Approximate values from a learned model for real and hypothetical materials (not first-principles results).

[ML-r2SCAN with hybrid band edges] a-Hf0.6Ta0.4O2.2/molybdenum disulfide monolayer gate stack (remark: a learned potential made the glass; this method failed a lab check): electron barrier height = 1.70 eV
[ML-r2SCAN with hybrid band edges] a-Si0.6Hf0.4O2/4H-SiC gate stack (remark: a learned potential made the glass; this method failed a lab check): electron barrier height = 2.00 eV
[ML-r2SCAN with hybrid band edges] a-P0.8Nb0.2O2.5/gallium nitride gate stack (remark: a learned potential made the glass; this method failed a lab check): electron barrier height = 2.71 eV
[ML-r2SCAN with hybrid band edges] a-BeZrO3/4H-SiC gate stack (remark: a learned potential made the glass; this method failed a lab check): electron barrier height = 0.76 eV
[ML-r2SCAN with hybrid band edges] a-Zr0.8P0.2O1.9/tungsten disulfide monolayer gate stack (remark: a learned potential made the glass; this method failed a lab check): electron barrier height = 1.56 eV
[ML-r2SCAN with hybrid band edges] amorphous La0.8Si0.2O1.6 on Ge (remark: a learned potential made the glass; this method failed a lab check): electron barrier height = 3.11 eV
[ML-r2SCAN with hybrid band edges] a-Al2Hf2O7/silicon gate stack (remark: a learned potential made the glass; this method failed a lab check): electron barrier height = 1.59 eV
[ML-r2SCAN with hybrid band edges] a-Pr0.8Al0.2O1.5/4H-SiC gate stack (remark: a learned potential made the glass; this method failed a lab check; 4f levels left out): electron barrier height = 0.31 eV
[ML-r2SCAN with hybrid band edges] a-HfTiO4/tungsten disulfide monolayer gate stack (remark: a learned potential made the glass; this method failed a lab check): electron barrier height = 0.69 eV
[ML-r2SCAN with hybrid band edges] amorphous Dy2Si2O7 on SiGe (remark: a learned potential made the glass; this method failed a lab check; 4f levels left out): electron barrier height = 2.70 eV
[ML-r2SCAN with hybrid band edges] a-Si0.9Ga0.1O1.19P0.51/4H-SiC gate stack (remark: a learned potential made the glass; this method failed a lab check): electron barrier height = 2.31 eV
[ML-r2SCAN with hybrid band edges] a-Sc0.6Al0.4O1.5/tungsten disulfide monolayer gate stack (remark: a learned potential made the glass; this method failed a lab check): electron barrier height = 2.28 eV
[ML-r2SCAN with hybrid band edges] amorphous Hf0.9Zn0.1O1.9 on InAlAs2 (remark: a learned potential made the glass; this method failed a lab check): electron barrier height = 1.77 eV
[ML-r2SCAN with hybrid band edges] a-Zr0.9Be0.1O1.9/InGaAs2 gate stack (remark: a learned potential made the glass; this method failed a lab check): electron barrier height = 2.38 eV
[ML-r2SCAN with hybrid band edges] a-HfO1.71N0.19/molybdenum disulfide monolayer gate stack (remark: a learned potential made the glass; this method failed a lab check): electron barrier height = 2.22 eV
[ML-r2SCAN with hybrid band edges] a-Sc0.6Lu0.4O1.5/molybdenum diselenide monolayer gate stack (remark: a learned potential made the glass; this method failed a lab check): electron barrier height = 2.70 eV
[ML-r2SCAN with hybrid band edges] amorphous Ti0.6Ca0.4O1.16N0.29 on monolayer WSe2 (remark: a learned potential made the glass; this method failed a lab check): electron barrier height = 1.40 eV
[ML-r2SCAN with hybrid band edges] a-Si0.8In0.2O1.16Zr0.5/gallium nitride gate stack (remark: a learned potential made the glass; this method failed a lab check): electron barrier height = 1.77 eV
[ML-r2SCAN with hybrid band edges] amorphous Hf0.8Zr0.2O2 on 4H-SiC (remark: a learned potential made the glass; this method failed a lab check): electron barrier height = 0.76 eV
[ML-r2SCAN with hybrid band edges] a-CaMgO2/tungsten diselenide monolayer gate stack (remark: a learned potential made the glass; this method failed a lab check): electron barrier height = 2.55 eV
[ML-r2SCAN with hybrid band edges] a-P0.8Al0.2O1.5/4H-SiC gate stack (remark: a learned potential made the glass; this method failed a lab check): electron barrier height = 3.78 eV
[ML-r2SCAN with hybrid band edges] a-Zn0.8Tm0.2O1.1/molybdenum diselenide monolayer gate stack (remark: a learned potential made the glass; this method failed a lab check; 4f levels left out): electron barrier height = 0.68 eV
[ML-r2SCAN with hybrid band edges] amorphous Sn0.6Al0.4O1.8 on GaN (remark: a learned potential made the glass; this method failed a lab check): electron barrier height = -0.41 eV
[ML-r2SCAN with hybrid band edges] amorphous Hf0.7Ga0.3O1.35N0.34 on GaN (remark: a learned potential made the glass; this method failed a lab check): electron barrier height = 1.29 eV